Neural-network predictions for known or invented materials

Within ML-r2SCAN, V5Fe2Si (Pn-3m) is found to have a bulk modulus B of 166 GPa.
an orthorhombic SrSn (001) contact to cubic LaAlO3 (110) was studied in ML-r2SCAN+rVV10 with HSE06 band edges (remark: this method failed a lab check), where its n-type Schottky barrier equals 0.63 eV.
Within ML-r2SCAN, the (0001) face of Mg6PtOs5I36 (P321) is found to have a surface energy per unit area of 0.03 J m-2.
the monolayer WS2/Nb (100) interface was studied in ML-r2SCAN+rVV10, where its unrelaxed W_sep equals 2.01 J m-2.
BaGeAs2 (C2/c) was studied in ML-r2SCAN+rVV10, where its effective mass of electrons equals 0.44 m₀.
The dilute limit of Y doping in Bi-II was studied in ML-r2SCAN+rVV10, where its ΔH_sol (elemental solute reference) equals -1.32 eV.
Within ML-B3LYP, NaNbO3 (R-3c) is found to have an ion-clamped dielectric constant of 4.84.
O hopping between interstitial positions in CaLu2O4 (Cmcm) (ion charge: -2, path: the easiest) was studied in ML-r2SCAN on a learned potential's paths, where its migration barrier equals 0.37 eV.
Within an ML model of a dielectric-dependent hybrid with spin–orbit coupling, the β-Al0.5In0.25Ga1.25O3–β-(Al0.25Ga0.75)2O3 heterointerface, strained to β-AlGaO3 (010) (remark: this method failed a lab check) is found to have a ΔEv (β-Al0.5In0.25Ga1.25O3 relative to β-Al0.5Ga1.5O3) of 0.08 eV.
crystalline MoRe on amorphous Al2O3 was studied in ML-r2SCAN (remark: a learned potential made the glass; this method failed a lab check), where its effective metal work function equals 4.44 eV.
Within ML-r2SCAN, YCuAuGa2 (P-6) is found to have an intrinsic resistivity at 300 K of 19.5 μΩ-cm.
Within ML-r2SCAN, KCu3WS4 (P21) (at 300 K) is found to have a lattice thermal conductivity κ_pure of isotopically pure material of 0.67 W/(m K).
Within ML-r2SCAN+rVV10, Sn4Ge8Te6Se3O3 (P1) is found to have an estimated band gap of 0.52 eV.
Within an ML model of a dielectric-dependent hybrid with spin–orbit coupling, the SrZrO3–YGaO3 heterointerface, strained to Y0.5Bi0.5ScO3 (001) (remark: this method failed a lab check) is found to have a ΔEc (YGaO3 relative to SrZrO3) of 0.19 eV.
Within ML-r2SCAN, Ga2GeS (P3m1) is found to have an ion-clamped dielectric constant of 11.0.
SrNi2Si2N (P2/c) was studied in ML-r2SCAN, where its E_form equals -0.74 eV per atom.
the β-Al0.75In0.5Ga0.75O3–β-Ga2O3 heterointerface, strained to β-Ga2O3 (001) was studied in an ML model of a dielectric-dependent hybrid with spin–orbit coupling (remark: this method failed a lab check), where its ΔEc (β-Ga2O3 relative to β-Al0.75In0.5Ga0.75O3) equals -0.05 eV.
Sr0.5Ba0.38Hf0.12O0.9N0.15 glass was studied in ML-r2SCAN (remark: a learned potential made the glass), where its εs equals 16.4.
Within ML-r2SCAN+rVV10 with HSE06 band edges, Rh (111) bonded to CaTiO3 (001) is found to have an n-type Schottky barrier of 0.51 eV.
MnF4 (Fdd2) was studied in ML-r2SCAN, where its effective mass of electrons equals 5.6 m₀.
Rb2Mg2Te3 (C2/m) was studied in ML-r2SCAN+rVV10, where its effective mass (holes) equals 1.19 m₀.
Within ML-HSE06, Ca2CoFeO5 (Ima2) is found to have an estimated band gap of 2.29 eV.
The (11-1) face of YNbO4 (P2/c) (from the bulk band edges) was studied in ML-r2SCAN, where its IP equals 7.41 eV.
a cementite-type Cr3C (001) contact to rhombohedral Y6WO12 (10-11) was studied in ML-r2SCAN+rVV10 with HSE06 band edges (remark: this method failed a lab check), where its n-type Schottky barrier equals 0.46 eV.
Within ML-r2SCAN+rVV10 with HSE06 band edges, a 413 MAX phase AlTi4N3 (0001) contact to cubic La2Hf2O7 (110), lattice match 2 (remark: this method failed a lab check) is found to have an n-type Schottky barrier of 1.75 eV.
ZnO-WO3-GeO2-In2O3 glass (25.9 mol% WO3, 13.5 mol% GeO2 and 3.6 mol% In2O3, balance ZnO) was studied in ML-r2SCAN+rVV10 (remark: a learned potential made the glass), where its E_form equals -1.88 eV per atom.
Within ML-r2SCAN+rVV10, Ga(010) on ZnWO4(010) (wolframite structure) (remark: this method failed a lab check) is found to have a reversible work per unit area to separate the interface into two free surfaces of 0.65 J m-2.
A F_i center in KTlSiTe2S (C2/m) was studied in an ML model of the study of a defect (r2SCAN+rVV10, against HSE06's band edges) (remark: further charges may be stable), where its defect formation energy E_f (EF at midgap, most favorable chemical potentials) equals 0.82 eV.
Within ML-r2SCAN+rVV10, the (001) surface of RbReSb3ClO11 (C2/m) is found to have an IP of 6.87 eV.
the monolayer MoS2/Sb (0001) interface was studied in ML-r2SCAN+rVV10 with HSE06 band edges (remark: this method failed a lab check), where its n-type Schottky barrier equals 0.21 eV.
Within ML-r2SCAN+rVV10, La5P2Sb2 (C2/m) is found to have a bulk modulus B of 56 GPa.
Within ML-r2SCAN, a V3Si contact on 4H-SiC (000-1) is found to have a specific interfacial energy of 1.97 J m-2.